Values estimated by a neural network for known or invented materials (not first-principles results):

ML-r2SCAN+rVV10 run on KCaLaBr6 (space group #163), Ca/La site exchange, charge: 0 finished: site-exchange energy for two neighboring atoms = 0.35 eV
ML-r2SCAN+rVV10 run on film of bcc W(100) on SrH2(001) (remark: this method failed a lab check) finished: interfacial work of separation = 2.01 J/m²
ML-r2SCAN, quasi-harmonic to first order run on YPt12 (space group #225) finished: αV/3 at 300 K (r2SCAN) = 8.8 ppm/K
ML-r2SCAN run on BiCdInS4 (space group #74) finished: incompressibility = 67 GPa